Properties predicted by machine learning for materials that may not exist:

Be2GeSnN4 [Pmn21] was studied in ML-r²SCAN, where its mean lattice thermal conductivity with one isotope of each element at 300 K by the Boltzmann equation in r2SCAN equals 28.3 W/(m K).
lanthanum oxytelluride [C2/c, #15] (at 300 K) was studied in ML-r²SCAN, where its isotopically pure lattice thermal conductivity equals 4.4 W/(m K).
Within ML-r²SCAN, Ba2 Be1 O5 Sr2 [P-1, #2] is found to have a mean lattice thermal conductivity with one isotope of each element at 300 K by the Boltzmann equation in r2SCAN of 2.05 W/(m K).
Within ML-r2SCAN+U, Mn1 Ni1 O6 Pt2 [R3, #146] (at 300 K) is found to have an isotopically pure lattice thermal conductivity of 21.2 W/(m K).
sodium ditungstate [P-1, #2] was studied in ML-r²SCAN, where its mean lattice thermal conductivity with one isotope of each element at 300 K by the Boltzmann equation in r2SCAN equals 1.58 W/(m K).
Within ML-r2SCAN+rVV10, Cs4Rb2S3 [Fm-3m] (at 300 K) is found to have an isotopically pure lattice thermal conductivity of 0.81 W/(m K).
As1 Ca2 Cr1 O6 [P2_1/m, #11] (at 300 K) was studied in ML-r²SCAN, where its isotopically pure lattice thermal conductivity equals 6.5 W/(m K).
Within ML-r²SCAN, Mg2 S4 Te1 [Cmc2_1, #36] is found to have a mean lattice thermal conductivity with one isotope of each element at 300 K by the Boltzmann equation in r2SCAN of 2.12 W/(m K).
Within ML-r²SCAN, ordered Si0.6Ge0.4Hg2Se4 [Ibam, #72] is found to have a mean lattice thermal conductivity with one isotope of each element at 300 K by the Boltzmann equation in r2SCAN of 0.33 W/(m K).
Within ML-r2SCAN+rVV10, KCdAlF6 [P321] is found to have a mean lattice thermal conductivity with one isotope of each element at 300 K by the Boltzmann equation in r2SCAN of 1.41 W/(m K).
V2O3(SeO3)2 [P21/c] (at 300 K) was studied in ML-r2SCAN+rVV10, where its isotopically pure lattice thermal conductivity equals 2.87 W/(m K).
ordered K0.5Na0.5AlH4 [R-3m, #166] (at 300 K) was studied in ML-r²SCAN, where its isotopically pure lattice thermal conductivity equals 2.12 W/(m K).
Within ML-r²SCAN, Ba3 Ni1 O5 [P4/n, #85] (at 300 K) is found to have an isotopically pure lattice thermal conductivity of 1.40 W/(m K).
Within ML-r2SCAN+rVV10, Hf1 In1 P1 Se6 [P2_1/m, #11] (temperature: 300) is found to have a mean lattice thermal conductivity with one isotope of each element at 300 K by the Boltzmann equation in r2SCAN of 0.96 W/(m K).
Within ML-r²SCAN, Ni6 O8 Sn1 [Fm-3m, #225] (at 300 K) is found to have an isotopically pure lattice thermal conductivity of 12.3 W/(m K).
CsErSe2 [R-3m] (at 300 K) was studied in ML-r2SCAN+rVV10, where its isotopically pure lattice thermal conductivity equals 3.16 W/(m K).